Surrogate-model predictions for known or invented materials

ML-HSE06 + spin-orbit coupling run on junction between AlAsSb (Sb fraction 0.375) and AlAsP (P fraction 0.4375), strained to ZnTe (001) (remark: this method failed a lab check) finished: valence band offset Ev(first layer) − Ev(second layer) = 0.35 eV
ML-HSE06 + spin-orbit coupling run on junction between SiGe (Ge fraction 0.3125) and SiGe (Ge fraction 0.75), strained to Si0.75Ge0.25 (110) (remark: this method failed a lab check) finished: valence band offset Ev(first layer) − Ev(second layer) = -0.46 eV
ML-HSE06 + spin-orbit coupling run on junction between GaSb and In0.4375Al0.5Ga0.0625As, strained to GaSb (001) (remark: this method failed a lab check) finished: valence band offset Ev(first layer) − Ev(second layer) = 0.66 eV
ML-HSE06 + spin-orbit coupling run on junction between AlGaAs (Al fraction 0.1875) and Zn0.6875Cd0.3125S0.4375Se0.5625, strained to GaAs (001) (remark: this method failed a lab check) finished: valence band offset Ev(first layer) − Ev(second layer) = 1.00 eV